Al1 La1 O3 (Pm-3m, cubic), La vacancy (Vac_La) diffusion, ion charge: 3, path: the easiest by ML-HSE06 on a learned potential's paths => E_mig 4.9 eV
Cu3 Nb7 O19 (R-3c, rhombohedral), Cu vacancy (Vac_Cu) diffusion, ion charge: 2, path: the easiest by ML-HSE06 on a learned potential's paths => E_mig 0.8 eV
Cu1 O4 Re1 (I41cd, tetragonal), O vacancy (Vac_O) diffusion, ion charge: -2, path: the easiest by ML-HSE06 on a learned potential's paths => E_mig 0.6 eV
Ca2Zr7O16 (R-3), O migration by the vacancy mechanism, charge: -2, path: the easiest by ML-r2SCAN on a learned potential's paths => E_mig 0.9 eV
Na2ThP2 (P-3m1), P migration by the interstitial mechanism, path: the easiest by ML-r2SCAN+rVV10 on a learned potential's paths => E_mig 1.0 eV
O2 Si1 (Pnma, orthorhombic), Si vacancy (Vac_Si) diffusion, ion charge: 3, path: the easiest by ML-HSE06 on a learned potential's paths => E_mig 2.1 eV
Lu2CuMnO5 (P-6m2), O migration by the vacancy mechanism, charge: -2, path: the easiest by ML-r2SCAN on a learned potential's paths => E_mig 0.8 eV
SrTiO3 (Pnma), O migration by the vacancy mechanism, charge: -2, path: the easiest by ML-r2SCAN on a learned potential's paths => E_mig 0.5 eV
Cl2 Sn1 (Pnma, orthorhombic), Cl vacancy (Vac_Cl) diffusion, ion charge: -1, path: the easiest by ML-r2SCAN+rVV10 on a learned potential's paths => E_mig 0.2 eV
Nd2 Se3 (Fddd, orthorhombic), Se vacancy (Vac_Se) diffusion, ion charge: -2, path: the easiest by ML-r2SCAN on a learned potential's paths => E_mig 1.5 eV
VInGaPt (Pc), Pt migration by the vacancy mechanism, path: the easiest by ML-r2SCAN on a learned potential's paths => E_mig 1.9 eV
LiTlSe2 (I-42d), Li migration by the vacancy mechanism, charge: 1, path: the easiest by ML-r2SCAN+rVV10 on a learned potential's paths => E_mig 0.6 eV
Bi2 O3 (R-3m, rhombohedral), O vacancy (Vac_O) diffusion, ion charge: -2, path: the easiest by ML-r2SCAN+rVV10 on a learned potential's paths => E_mig 0.6 eV
La1 Si2 (I41/amd, tetragonal), Si vacancy (Vac_Si) diffusion, path: the easiest by ML-r2SCAN on a learned potential's paths => E_mig 0.4 eV
pyrochlore Ca2Nb2O7, O vacancy (Vac_O) diffusion, ion charge: -2, path: the easiest by ML-r2SCAN on a learned potential's paths => E_mig 0.8 eV
Li3 P7 (P212121, orthorhombic), P_i diffusion, path: the easiest by ML-HSE06 on a learned potential's paths => E_mig 0.6 eV
C2 Co1 Fe1 Lu2 (P42/mcm, tetragonal), C_i diffusion, path: the easiest by ML-r2SCAN on a learned potential's paths => E_mig 1.3 eV
Co2 La1 Ru2 (P4/nmm, tetragonal), Ru vacancy (Vac_Ru) diffusion, path: the easiest by ML-r2SCAN on a learned potential's paths => E_mig 1.6 eV
La1 S4 Sc2 (Cmcm, orthorhombic), S vacancy (Vac_S) diffusion, path: the easiest by ML-r2SCAN on a learned potential's paths => E_mig 1.6 eV
Ca3 O1 Sn1 (Pm-3m, cubic), O_i diffusion, path: the easiest by ML-r2SCAN+rVV10 on a learned potential's paths => E_mig 0.6 eV
Sr2CaGa2O6 (C2/m), Sr migration by the interstitial mechanism, charge: 2, path: the easiest by ML-r2SCAN on a learned potential's paths => E_mig 0.6 eV
Ba2 Mo1 O6 Ta1 (P4/mmm, tetragonal), O_i diffusion, path: the easiest by ML-r2SCAN on a learned potential's paths => E_mig 0.6 eV
Ga1 Sn1 Ti4 (C2/m, monoclinic), Sn_i diffusion, path: the easiest by ML-r2SCAN on a learned potential's paths => E_mig 0.6 eV
Al1 B4 Y1 (Pbam, orthorhombic), B vacancy (Vac_B) diffusion, path: the easiest by ML-r2SCAN on a learned potential's paths => E_mig 1.7 eV
MnScTiO5 (P-1), O migration by the vacancy mechanism, charge: 2, path: the easiest by ML-r2SCAN+U on a learned potential's paths => E_mig 0.7 eV
Si19C4 (I-43m), C migration by the interstitial mechanism, path: the easiest by ML-r2SCAN on a learned potential's paths => E_mig 1.0 eV
Ag2ZnGeS4 (Pmn21), Ag migration by the interstitial mechanism, charge: 1, path: the easiest by ML-r2SCAN on a learned potential's paths => E_mig 0.2 eV
Al1 Ba1 O6 Sr1 Ta1 (P-1, triclinic), Ba vacancy (Vac_Ba) diffusion, ion charge: 2, path: the easiest by ML-HSE06 on a learned potential's paths => E_mig 4.2 eV
BaNi(SeO4)2 (R-3), Ba migration by the vacancy mechanism, charge: 2, path: the easiest by ML-r2SCAN+U on a learned potential's paths => E_mig 2.3 eV
Ba6NiMg (P-31c), Ba migration by the vacancy mechanism, path: the easiest by ML-r2SCAN on a learned potential's paths => E_mig 0.4 eV
Be12SiB6 (Pmm2), Be migration by the interstitial mechanism, path: the easiest by ML-r2SCAN on a learned potential's paths => E_mig 0.4 eV
Ca3 O7 Ti2 (I4/mmm, tetragonal), Ca vacancy (Vac_Ca) diffusion, ion charge: 2, path: the easiest by ML-HSE06 on a learned potential's paths => E_mig 1.2 eV